formula	functional	remark	mass per unit volume [g/cm^3]
melt-quenched amorphous tin indium tantalum germanium oxide (In/(Sn+In+Ta+Ge) = 0.37, Ta/(Sn+In+Ta+Ge) = 0.16, Ge/(Sn+In+Ta+Ge) = 0.08)	ML-r²SCAN+rVV10	a learned potential made the glass	6.8
melt-quenched amorphous Te-S-As (23 at.% S and 13 at.% As, balance Te)	ML-r²SCAN+rVV10	a learned potential made the glass	5.0
melt-quenched amorphous SiCaON (34.2 at.% Si, 5.6 at.% Ca, 32.5 at.% O and 27.7 at.% N)	ML-r²SCAN+rVV10	a learned potential made the glass	2.8
melt-quenched amorphous tantalum hafnium germanium zirconium oxide (Hf/(Ta+Hf+Ge+Zr) = 0.34, Ge/(Ta+Hf+Ge+Zr) = 0.15, Zr/(Ta+Hf+Ge+Zr) = 0.13)	ML-r²SCAN+rVV10	a learned potential made the glass	7.4
amorphous Al91Ti9 oxide	ML-r²SCAN+rVV10	a learned potential made the glass	3.3
melt-quenched amorphous tantalum lutetium hafnium oxide (Lu/(Ta+Lu+Hf) = 0.24, Hf/(Ta+Lu+Hf) = 0.16)	ML-r²SCAN+rVV10	a learned potential made the glass	8.4
amorphous Al36Se64	ML-r²SCAN+rVV10	a learned potential made the glass	3.9
melt-quenched amorphous AlSrSiON (27.5 at.% Al, 11 at.% Sr, 7.3 at.% Si, 28.7 at.% O and 25.5 at.% N)	ML-r²SCAN+rVV10	a learned potential made the glass	3.5
melt-quenched amorphous Ge-As-Se-S (21 at.% As, 18 at.% Se and 11 at.% S, balance Ge)	ML-r²SCAN+rVV10	a learned potential made the glass	4.7
melt-quenched amorphous Te-Nb-Sb (38 at.% Nb and 18 at.% Sb, balance Te)	ML-r²SCAN+rVV10	a learned potential made the glass	6.3
a-Fe-C-Ba (18 at.% C and 17 at.% Ba, balance Fe)	ML-DFT-r2SCAN	a learned potential made the glass	6.1
amorphous Pd52Si27Al21 oxide	ML-r²SCAN+rVV10	a learned potential made the glass	4.3